Estimates, from a fitted model

For each compound: ML-estimated band gap [eV]; ML-estimated compression modulus [GPa]; ML-estimated thermal conductivity [W/(cm K)]; ML-estimated formation enthalpy per atom [eV/atom]
Pr3YbO6 | 3.70, 130, 0.027, -3.72
Ce0.41Zr0.59O2 | 3.27, 170, 0.052, -3.75
CsSmGe0.95Sn0.05Se4 | 2.21, 21, 0.0071, -1.33
NaBTe2 (I4/mcm, No. 140) | 1.82, 23, 0.018, -0.32
Al0.1BaGa1.9GeSe6 | 2.36, 37, 0.0064, -1.01
K2CdSn2Te6 | 1.12, 16, 0.0049, -0.56
Mn0.51Zn0.49SiP2 | 1.55, 90, 0.08, -0.39
Lu0.7Er0.3VO4 | 3.65, 140, 0.063, -3.14